# A fitted model's guesses

Crystal; Space group; Case; Method; Remark; Result
Sc-In-Ga-Co compound Sc6InGa7Co7; #8; -; ML-r²SCAN; -; ΔEf -0.4 eV per atom
Sc0.9Al0.1O0.91N0.39/GaN gate stack; -; -; ML-r2SCAN with hybrid band edges; "a learned potential made the glass; this method failed a lab check"; conduction band offset (Sc0.9Al0.1O0.91N0.39 minus GaN) 1.2 eV
B7Co41Fe52 amorphous alloy; -; -; ML-r²SCAN; a learned potential made the glass; volumetric mass density 8.0 g/cc
a-As49Ge37In14; -; -; ML-r2SCAN+rVV10; a learned potential made the glass; volumetric mass density 5.5 g/cc
ZrPt3/AlSb(001) stack; -; -; ML-r2SCAN with HSE06 band edges; this method failed a lab check; n-type Schottky barrier 1.0 eV
lanthanum yttrium scandium antimonide (La2YScSb4); #10; -; ML-r2SCAN+rVV10; -; ΔEf -1.4 eV per atom
cubic CdSe(100) on top of BaNiO3(10-10); -; -; ML-r2SCAN+rVV10 with HSE06 band edges; -; band offset VBM(CdSe) − VBM(BaNiO3) 1.6 eV
lanthanum yttrium nitride (LaYN2); #62; substitutional zirconium on the lanthanum site (Zr_La); ML-HSE06; further charges may be stable; (1+/0) donor level above the valence band 1.5 eV
Sr5Zn4V6O24; I4122; -; ML-HSE06; -; static dielectric constant ε0 12
YZrRhCu; F-43m; (311) surface; ML-r²SCAN; -; E_ads(H) from r2SCAN -0.9 eV
Si8C7ONH; P3m1; (0001) surface; ML-r2SCAN+rVV10; -; ionization potential (IP) 4.6 eV
mercury iridium bromide (HgIrBr6); #12; -; ML-r2SCAN+U+rVV10; -; valence-band hole effective mass 2.4 m0
HfO2–crystalline TaVC2 interface; -; -; ML-r²SCAN; "a learned potential made the glass; this method failed a lab check"; effective gate work function φm,eff 4.2 eV
Cu2Sn2Si3P6; #121; -; ML-r²SCAN; without LO-TO splitting; highest optical phonon frequency at Γ 496 cm⁻¹
Ga-doped Al at 500 K; -; -; ML-r²SCAN; -; intergranular segregation free energy -0.2 eV
La-Cr-In-Ga compound La3CrInGa5; #221; -; ML-HSE06; -; predicted energy gap 0.0 eV
Mg2Au/InAlP2(001) stack; -; -; ML-r2SCAN with HSE06 band edges; this method failed a lab check; n-type Schottky barrier 1.0 eV
Sb2O(SO4)2(001) surface; #92; from the bulk band edges; ML-HSE06; -; ionization potential (IP) 7.6 eV
La-Pd-Cu-Sn compound La3Pd2CuSn3; #189; -; ML-r²SCAN; -; predicted energy gap 0.0 eV
Ba-Mg-Sn compound BaMgSn3; #119; -; ML-r²SCAN; -; unscreened plasma frequency 3.6 eV
LuNiAl; P-62m; -; ML-r²SCAN; -; ΔEf -0.6 eV per atom
scandium molybdenum carbide (ScMo2C3); #194; (0001) slab; ML-r²SCAN; -; surface energy 3.1 J m-2
Ga2Te; P-3m1; (10-13) surface; ML-r2SCAN+rVV10; -; vacuum work function 4.3 eV
hafnium nickel germanide (Hf3NiGe3); #12; (20-1) slab; an ML model of the study of adsorption in HSE06+D4 (starting from r2SCAN's structures); -; adsorption energy ΔE_H calculated with HSE06+D4 -1.0 eV
Rh(110)–single-layer PtS2 interface; -; -; ML-r2SCAN+rVV10; -; unrelaxed work of separation W_sep 2.3 J m-2
AgCuSrSiSe4; #82; strontium antisite on the silver site (Sr_Ag); ML-HSE06; further charges may be stable; (1+/0) donor level above the valence band 1.6 eV
Mn-Pd-Sn compound MnPd6Sn; #123; (103) slab; ML-PBEsol; -; vacuum work function 4.8 eV
CsK2Ta3O6(AlO3)2; #2; -; ML-r²SCAN; -; incompressibility 53 GPa
TiCdSiPbO6; P-4; -; ML-r²SCAN; -; static dielectric constant ε0 27
radium barium lead telluride (RaBa2PbTe4); #166; 300 K; ML-r²SCAN; -; phonon thermal conductivity of the isotopically pure crystal 1.1 W/(m K)
manganese nickel arsenide (Mn2Ni3As); #166; -; ML-r²SCAN; -; predicted energy gap 0.0 eV
BaWSe3S2; #216; -; ML-r²SCAN; -; isotopically pure average lattice thermal conductivity at 300 K (r2SCAN, BTE) 0.6 W/(m K)